ML-r2SCAN+rVV10 gives the (021) surface of SrCd2TcAs3 in Cmc21 a surface energy σ of 0.79 J/m².

ML-r2SCAN with HSE06 band edges predicts that an YPb2/Ga2AsP (001) Schottky junction (remark: this method failed a lab check) has an n-type Schottky barrier of 0.78 eV.

ML-r2SCAN+rVV10 gives Ni2Ge2Se3O3 in C2/m an electron effective mass m* of 0.88 mₑ.

ML-r²SCAN gives Ga2Y3La2B3As4O25 in Cc an electron effective mass m* of 0.62 mₑ.

ML-r2SCAN+rVV10 gives AgIO3 in bilayer form (remark: this method failed a lab check) an interfacial work of separation of 0.739 J/m².

ML-r²SCAN predicts that NdTlP4O12 in P2_1/c has a G of 26.1 GPa.

ML-r2SCAN+rVV10 predicts that In2MnLiTe4 in Fmm2 has a G of 8.5 GPa.

ML-HSE06 + spin-orbit coupling gives the junction between In0.5625Ga0.4375As0.5P0.5 and InAs0.125P0.875, strained to AlP0.5625Sb0.4375 (001) (remark: this method failed a lab check) a conduction band offset (second layer relative to the first layer) of -0.03 eV.

ML-HSE06 + spin-orbit coupling predicts that the junction between Al0.75Ga0.25As and MgS0.75Te0.25, strained to AlAs0.25P0.75 (001) (remark: this method failed a lab check) has a valence band offset (first layer relative to the second layer) of 0.87 eV.

ML-r²SCAN gives the neutral indium vacancy in SnInGa4Pt2 in R-3m (at the In-rich extreme) a formation energy of 0.52 eV.

ML-r²SCAN gives indium monoxide in I4/mmm a r2SCAN-calculated ε_inf of 5.29.

ML-r2SCAN+rVV10 with HSE06 band edges predicts that R-3m NaTmS2 (10-14)/Fm-3m MgS (100) (remark: 4f levels left out) has a valence band offset (film relative to the substrate) of 0.08 eV.

ML-HSE06 + spin-orbit coupling predicts that the junction between AlAs0.375P0.625 and Si0.9375Ge0.0625, strained to Si0.28125Ge0.71875 (110) (remark: this method failed a lab check) has a valence band offset (first layer relative to the second layer) of -0.71 eV.

ML-HSE06 predicts that a copper atom occupying a cadmium lattice site in cadmium germanium arsenide in I-42d (remark: further charges may be stable) has a (1+/0) donor level above the valence band of 0.01 eV.

ML-r2SCAN with hybrid band edges predicts that amorphous Gd0.8B0.2O1.5 deposited on SiGe (remark: a learned potential made the glass; this method failed a lab check) has a conduction band discontinuity (insulator relative to the semiconductor) of 2.32 eV.

ML-r2SCAN+rVV10 gives AcSc2Cu3Rh in Imm2 a K0 of 88 GPa.

ML-r2SCAN+rVV10 gives non-crystalline Al-Mg-Ge-O (cation ratio Al:Mg:Ge = 63:30:7) (remark: a learned potential made the glass) a ρ of 3.22 g/cm3.

ML-r²SCAN gives Zn7Mg24CuO32 in Cm a G of 100 GPa.

ML-r²SCAN predicts that K2BF6 in Cm has a K0 of 19.4 GPa.

ML-r²SCAN gives Zr10Sc5Zn6Ni11 in P4/mmm a heat of formation of -0.38 eV atom⁻¹.

ML-DD-RSH-CAM predicts that antisite aluminum on the strontium sublattice in Al2Sr3Si2As2N4 in C2 (remark: further charges may be stable) has a (1+/0) donor level above the valence band of 1.56 eV.

ML-r²SCAN predicts that ZrTiZn2 in P4/mmm has an estimated band-gap energy of 0.00 eV.

ML-r2SCAN+rVV10 with HSE06 band edges predicts that Fm-3m PbS (110)/P-3m1 TiS2 (0001) has a valence band offset (film relative to the substrate) of 0.41 eV.

ML-HSE06 predicts that Mg3(AsO4)2·8H2O in C2/m has an estimated band-gap energy of 6.24 eV.

ML-r2SCAN+rVV10 gives the (311) surface of Ba4Y7HO14 in Aem2 an ionisation energy of 4.26 eV.

ML-r2SCAN+rVV10 gives Al3SbSe3 in P3m1 an estimated band-gap energy of 1.04 eV.

ML-r2SCAN+rVV10 predicts that non-crystalline bismuth-germanium-tellurium (12 at.% Bi, 48 at.% Ge and 40 at.% Te) (remark: a learned potential made the glass) has a modulus of elasticity in tension of 33.2 GPa.

ML-r2SCAN+rVV10 with HSE06 band edges gives the Fm-3m Au (100)/P-42_1m BaTe3 (100) interface (remark: this method failed a lab check) an n-type Schottky barrier of 0.59 eV.

ML-r2SCAN+rVV10 gives amorphous Sn86Ti10Mo4 oxide (remark: a learned potential made the glass) a formation energy E_f of -1.91 eV atom⁻¹.

ML-HSE06 gives Sm3Tc(AsO4)4 in Pm a high-frequency dielectric constant of 3.41.

ML-r²SCAN gives non-crystalline Si26.6Mg11.4O57.1N5 (remark: a learned potential made the glass) an estimated bandgap with tail states of 3.84 eV.

ML-HSE06 predicts that Cr on La's site in LaVO4 in I41/a (remark: further charges may be stable) has a (0/1-) acceptor level above the valence band of 2.88 eV.